Estimates, from a fitted model

Columns: ML-estimated highest phonon frequency [cm⁻¹]; ML-estimated thermal conductivity [W m⁻¹ K⁻¹]; ML-estimated bulk modulus [GPa]
Cs2Cr3Cd2Bi3Se12 263, 0.458, 31.6
KBi2Ru2SeO12 878, 1.52, 53
Hf0.09Zr0.91SiO4 1012, 10.6, 231
Sr2Fe0.14Ni0.86TeO6 [C2/m] 755, 2.92, 143
NaCdP 247, 2.43, 46.3
Na4Al2ZnSe6 393, 0.98, 29.2
Li2S2 518, 2.45, 31.8
BaIr0.21Pt0.79O3 684, 2.25, 103
Na2SnF6 [#225] 609, 3.28, 30.3
Mg2Sb1.8P0.2O7 917, 4.04, 168
Cs3Pd2F9 578, 0.97, 17.1
RhNbS4 429, 10.5, 57
BeFe3 [Pm-3m] 491, 35.7, 155
Cs2Cu2BrF11 649, 0.80, 16.2
Li4HgP2 437, 2.62, 38.7
Cu4Ta2O9 827, 3.10, 114